ML-DFT-HSE06 predicts that TaNb$_{2}$B$_{3}$O$_{12}$ [I4$_{1}$/amd] has an estimated energy gap of 4.26 eV.

ML-DFT-HSE06 predicts that In2SiO3 [Pnma] has an estimated energy gap of 1.21 eV.

ML-DFT-HSE06 predicts that Li2CuAs [F-43m] has an estimated energy gap of 1.10 eV.

ML-DFT-HSE06 predicts that Ba$_{2}$YbSbO$_{6}$ [Fm$\bar{3}$m] has an estimated energy gap of 4.57 eV.

ML-DFT-HSE06 gives Au$_{2}$AsSe$_{3}$ [Cc] an estimated energy gap of 0.00 eV.

ML-DFT-HSE06 predicts that K3WOS3Cl [Pca21] has an estimated energy gap of 3.39 eV.

ML-DFT-HSE06 predicts that Mn$_{2}$VS$_{4}$ [Cm] has an estimated energy gap of 0.24 eV.

ML-DFT-HSE06 gives RuAs$_{3}$O$_{7}$ [Cmcm] an estimated energy gap of 0.20 eV.

ML-DFT-HSE06 gives Mg$_{2}$Ge$_{3}$As$_{2}$S [P$\bar{4}$m2] an estimated energy gap of 0.74 eV.

ML-DFT-HSE06 gives Co$_{8}$FeSe$_{8}$ [Fm$\bar{3}$m] an estimated energy gap of 0.00 eV.

ML-DFT-HSE06 predicts that BePdSe$_{2}$ [P4$_{2}$/mmc] has an estimated energy gap of 1.27 eV.

ML-DFT-HSE06 gives GeMg$_{39}$O$_{40}$ [P$\bar{1}$] an estimated energy gap of 3.80 eV.

ML-DFT-HSE06 gives BaY2S4 [Pnma] an estimated energy gap of 2.69 eV.

ML-DFT-HSE06 predicts that MgAl$_{2}$Sb$_{2}$Se$_{4}$ [P$\bar{3}$m1] has an estimated energy gap of 0.79 eV.

ML-DFT-HSE06 predicts that Ta$_{9}$As$_{2}$S$_{6}$ [P$\bar{6}$2m] has an estimated energy gap of 0.00 eV.

ML-DFT-HSE06 gives AgAlSiS4 [Pc] an estimated energy gap of 3.89 eV.